Estimates, from a fitted model

Columns: ML-estimated elastic stiffness c_11 [gigapascals]; ML-estimated thermal conductivity [W m⁻¹ K⁻¹]; ML-estimated compression modulus [gigapascals]
InCo3 = 199, 19.3, 140
NbSb = 215, 9.7, 130
Cd2C = 175, 16.7, 90
LiCdF3 = 129, 2.58, 69
F2 = 6.3, 2.33, 4.0
Ho2Zr2O7 = 316, 1.92, 170
CaSeO3 = 109, 2.17, 61
Ag0.4I0.6Br = 19.3, 0.356, 14